Estimates from a network trained on simulations (not first-principles results):

rhombohedral La₈Ti₅Mn₃O₂₈ (space group R3̄m, no. 166) by ML-r2SCAN+U -> B0 187 GPa
monoclinic Ti₂V₂C₃ (space group C2/m, no. 12), neutral C vacancy, at the C-rich extreme by ML-DFT-r2SCAN -> E_f 2.21 eV
tetragonal Y₂GaSi₂ (space group P4/mbm, no. 127), (201) surface by ML-DFT-PBEsol -> vacuum work function 3.87 eV
Na(110) on LaScO3(100) (orthorhombic perovskite structure) by ML-r2SCAN+rVV10 (remark: this method failed a lab check) -> work of separation W_sep 0.64 J/m^2